Approximate values from a learned model for real and hypothetical materials (not simulated directly).

## LaN (100) with a Sr (10-11) overlayer
ML-r²SCAN+rVV10 with HSE06 band edges results
remark: this method failed a lab check
n-SBH: -0.55 eV

## cubic CdS (110) with a BaAg5 (0001) overlayer, coincidence cell 3
ML-r²SCAN+rVV10 with HSE06 band edges results
remark: this method failed a lab check
n-SBH: 0.26 eV

## Ca3PN (110) with an In (110) overlayer
ML-r²SCAN+rVV10 with HSE06 band edges results
remark: this method failed a lab check
n-SBH: 1.11 eV

## LuTaO4 (11-1) with an Y4C5 (010) overlayer
ML-r²SCAN+rVV10 with HSE06 band edges results
remark: this method failed a lab check
n-SBH: 0.97 eV